# ML estimates for real and hypothetical materials

Crystal	Space group	Theory	Atomization energy per atom [eV/atom]
Sb$_{13}$Zr$_{12}$	P2/m, monoclinic	ML-r2SCAN	4.8
Pb3SiO5	Pbcm	ML-r2SCAN+rVV10	5.0